Estimated by a model fitted to DFT

estimated r2SCAN+rVV10 gives CaF₂(111) covered by Ta₂Se₃(10-1) (remark: this method failed a lab check: work of separation) an ideal work of separation (W_sep) of 0.37 J/m².

estimated r2SCAN+rVV10 gives Pm-3m TbMg(110) on Cmcm ScGe(001) an ideal work of separation (W_sep) of 1.89 J/m².